These calculated values have been blurred a little, so none is exact

When a silicon-for-hafnium substitution next to a strontium-for-hafnium substitution (Si_Hf–Sr_Hf) in baddeleyite-type hafnium oxide is calculated with approximate HSE06 (remark: the host may rearrange around Si_Hf–Sr_Hf(+1); a lower state of Si_Hf–Sr_Hf(+1) may be missing; the host may rearrange around Sr_Hf(0)), the pairing energy (positive = bound) for (Si_Hf–Sr_Hf)• formed from Si_Hf• + Sr_Hf× is 1.61 eV.
When Ge on Ga's site next to N on O's site in beta-Ga2O3 (space group C2/m) is calculated with approximate HSE06 (remark: the host may rearrange around Ge_Ga–N_O(+3)), the charge-state transition level (3+/2+) referenced to the VBM is 1.03 eV.
We ran approximate HSE06 on a calcium-for-zirconium substitution next to a titanium-for-zirconium substitution (Ca_Zr–Ti_Zr) in m-zirconia (remark: the host may rearrange around Ca_Zr–Ti_Zr(+1); a lower state of Ca_Zr–Ti_Zr(+1) may be missing; the host may rearrange around Ca_Zr–Ti_Zr(0)) and found that its charge-state transition level (+/0) referenced to the VBM is 1.15 eV.
When a gallium-for-hafnium substitution next to a gallium-for-hafnium substitution (Ga_Hf–Ga_Hf) in ordered Hf0.5Zr0.5O2 (space group #7) (modeled as an ordered alloy) is calculated with approximate HSE06 (remark: some electrons of Ga_Hf–Ga_Hf(-4) may be the host's own), the charge-state transition level (2−/4−) referenced to the VBM is 5.71 eV.
We ran approximate HSE06 on Cl migration by the interstitial mechanism in WSe2 (space group P63/mmc) (bulk 2H, charge -1) (remark: r2SCAN's barrier changed by -0.29 eV from the smaller supercell to the larger, so it may not be converged in the cell's size) and found that its energy barrier for migration within the (0 0 1) plane is 1.63 eV.
When a carbon-for-sulfur substitution next to a sulfur monovacancy (C_S–V_S) in 2H-molybdenum disulfide is calculated with approximate HSE06, the pairing energy (positive = bound) for (C_S–V_S)′′ formed from C_S′ + V_S′ is 0.86 eV.
We ran approximate HSE06 on an aluminum-for-germanium substitution next to a nitrogen-for-oxygen substitution (Al_Ge–N_O) in rutile germanium dioxide (space group #136) and found that its charge-state transition level (−/2−) under the CBM is 0.61 eV.
When a germanium-for-aluminum substitution next to a lanthanum-for-aluminum substitution (Ge_Al–La_Al) in alpha-alumina (space group #167) is calculated with approximate HSE06 (remark: some electrons of Ge_Al–La_Al(-3) may be the host's own; some electrons of Ge_Al(-3) may be the host's own), the pairing energy (positive = bound) for (Ge_Al–La_Al)′′′ formed from Ge_Al′′′ + La_Al× is 0.69 eV.